Learned estimates of DFT results.

crystal; symmetry; case; theory; remark; result
amorphous magnesium silicon titanium oxynitride (Si/(Mg+Si+Ti) = 0.34, Ti/(Mg+Si+Ti) = 0.15, N/(N+O) = 0.36); -; -; ML-r²SCAN; a learned potential made the glass; estimated bandgap with tail states 2.43 eV
AuGa5Te8; C2; -; ML-r2SCAN+rVV10; -; effective mass of holes 0.49 m₀
amorphous Ge13Sb17Se70; -; -; an ML model of a learned potential; -; volumetric mass density 4.56 g/cm3
BaRh2Cd; Fm-3m; (110) surface; ML-BEEF-vdW, on RPBE's structures; -; ΔE_ads of H* (DFT, BEEF-vdW) -0.62 eV
YCaFe2; P4/mmm; -; ML-r²SCAN; -; bulk modulus 44.8 GPa
cubic LuS(100) contact to β-Li3Sb(110), fit 3; -; -; ML-r2SCAN+rVV10 with HSE06 band edges; this method failed a lab check; electron injection barrier 0.39 eV
Cu3Zn2O5; I4/mmm; (1 0 3) facet; ML-r²SCAN; -; vacuum work function 5.27 eV
Cd3Se2S; Cc; substitutional fluorine on the selenium site; ML-r2SCAN+rVV10 with HSE06 band edges; further charges may be stable; E(+/0) - E_VBM 1.67 eV